Compound	Space group	Functional	Result
YMg10ScRu12	P2	ML-DFT-r2SCAN	elastic constant (C33) 187 GPa
BaSr2Nb3RuO13	Pmmm	ML-DFT-r2SCAN	longitudinal sound speed 7.24 km/s